Ga₀.₅₆₂₅In₀.₄₃₇₅As/Ga₀.₈₇₅In₀.₁₂₅P heterojunction, (001) orientation, at the in-plane lattice constant of GaAs; ML-HSE06 with spin–orbit coupling (remark: this method failed a lab check); hole barrier from the first layer into the second: 0.49 eV
Zn0.5625Mg0.4375Se0.0625Te0.9375/In0.8125Ga0.1875P on CdTe(110); ML-HSE06 with spin–orbit coupling (remark: this method failed a lab check); hole barrier from the first layer into the second: -0.39 eV